Learned estimates of DFT results for known or invented materials (not calculations):

Calculations on the point defect v<sub>N</sub><sup>0</sup> in Y<sub>2</sub>ZrN<sub>3</sub> (Immm, No. 71) (N-rich limit) with ML-r²SCAN yield a formation energy of 4.19 eV. Calculations on copper metasilicate (Pmma, No. 51) with ML-r2SCAN+U yield a mean electron effective mass of 11.3 electron masses. With ML-r2SCAN+rVV10 with HSE06 band edges, we obtain for rock-salt MgO (100) contacted by orthorhombic TiSi (210) (remark: this method failed a lab check) an electron barrier of 3.14 eV. Calculations on Ta<sub>2</sub>NbSi<sub>2</sub> (100) (P4/mbm, No. 127) with ML-r²SCAN yield a surface energy of 2.43 J/m².